Properties predicted by machine learning for real and hypothetical materials

## amorphous As11Ga12Ge4S36Se37
an ML model of a learned potential results
density (d): 3.57 g cm⁻³

## melt-quenched amorphous Ga4Si4As43Te4Se45 (at.%)
an ML model of a learned potential results
density (d): 4.29 g cm⁻³

## melt-quenched amorphous (SrO)0.495(SiO2)0.407(Al2O3)0.099
an ML model of a learned potential results
density (d): 3.50 g cm⁻³

## amorphous As oxynitride with 5% N
an ML model of a learned potential results
density (d): 3.57 g cm⁻³

## melt-quenched amorphous (SiO2)0.76(MgO)0.24
an ML model of a learned potential results
density (d): 2.33 g cm⁻³

## melt-quenched amorphous Si0.85Sr0.15O1.19N0.44
an ML model of a learned potential results
density (d): 2.84 g cm⁻³

## melt-quenched amorphous (TiO2)0.31(SrO)0.28(MgO)0.24(SiO2)0.17
an ML model of a learned potential results
density (d): 3.78 g cm⁻³

## melt-quenched amorphous Ga14As14Sb72 (at.%)
an ML model of a learned potential results
density (d): 5.65 g cm⁻³

## melt-quenched amorphous (Al2O3)0.471(MgO)0.294(SiO2)0.235
an ML model of a learned potential results
density (d): 2.78 g cm⁻³

## amorphous Sb97La3 oxynitride with 37% N
an ML model of a learned potential results
density (d): 5.10 g cm⁻³

## melt-quenched amorphous (SiO2)0.464(MgO)0.431(Al2O3)0.105
an ML model of a learned potential results
density (d): 2.62 g cm⁻³

## melt-quenched amorphous (SnO2)0.484(SiO2)0.441(La2O3)0.075
an ML model of a learned potential results
density (d): 3.98 g cm⁻³

## melt-quenched amorphous Mg0.64Si0.27Ta0.09O1.243N0.108
an ML model of a learned potential results
density (d): 3.58 g cm⁻³

## melt-quenched amorphous Si0.48La0.34Al0.18O1.244N0.331
an ML model of a learned potential results
density (d): 4.18 g cm⁻³

## melt-quenched amorphous Ge27As14Te23S36 (at.%)
an ML model of a learned potential results
density (d): 3.95 g cm⁻³

## melt-quenched amorphous (GeO2)0.434(MgO)0.423(Y2O3)0.143
an ML model of a learned potential results
density (d): 4.04 g cm⁻³